Surrogate-model predictions

ML-estimated r2SCAN+rVV10 gives ThTe(111) on top of FeP₂(001) (remark: this method failed a lab check: work of separation) an interface separation energy of 3.64 J m-2.
ML-estimated r2SCAN+rVV10 predicts that Fm-3m Ag(100) on Pnma ZrPtGe(101) has an interface separation energy of 2.21 J m-2.
ML-estimated r2SCAN+rVV10 gives NbSb₂(001) on top of Cr₃C₂(001) an interface separation energy of 3.78 J m-2.
ML-estimated r2SCAN+rVV10 gives Mo₂GaC(0001) on top of InP(110) (remark: this method failed a lab check: work of separation) an interface separation energy of 3.12 J m-2.
ML-estimated r2SCAN+rVV10 predicts that TaAs(103) on top of Mo₂N(101) has an interface separation energy of 3.45 J m-2.
ML-estimated r2SCAN+rVV10 predicts that ZrS(001) on top of PrHg(111) has an interface separation energy of 1.07 J m-2.
ML-estimated r2SCAN+rVV10 gives a Pt₃Sn(111) coating on rutile-type SiO₂(110) (remark: this method failed a lab check: a work of adhesion's change between two substrates) a work of interfacial separation per unit area of 0.63 J m-2.
ML-estimated r2SCAN+rVV10 gives CoSi₂(110) on top of WN(0001) an interface separation energy of 5.26 J m-2.